{"compound": "Hf5 O18 Sr6 Ti1", "space_group": "Cmmm", "method": "ML-r2SCAN", "remark": "without LO-TO splitting", "highest zone-center phonon [cm-1]": 850}